About these data: all values are estimated by a machine-learned model of the named method and are neither calculated nor measured. Some random noise has been added.

This section concerns a single Ta interstitial in the interfacial region of Ca2In (relaxed from COD 7222694)/Ge(110) (remark: an idealized interface), whose segregation energy (energy change on moving the dopant from inside the semiconductor to its most stable interface site) in surrogate r2SCAN is about -1.6 eV.
In the case of Mg occupying one Si site at the interface of Si(110) with an overlayer of PtTe2 (remark: an idealized interface), the interfacial segregation energy from surrogate r2SCAN is -3.1 eV.
What does surrogate r2SCAN give for the segregation energy (best interface site versus semiconductor bulk, negative values favour pile-up) of the Sr5Ge3/Ge(110) interface with an interstitial Na atom (remark: an idealized interface)? -0.39 eV.
Modelling Sc (hcp) on Si(001) with interstitial Nb at the interface (remark: an idealized interface) with surrogate r2SCAN, one finds that the interfacial dopant segregation energy is about -1.8 eV.
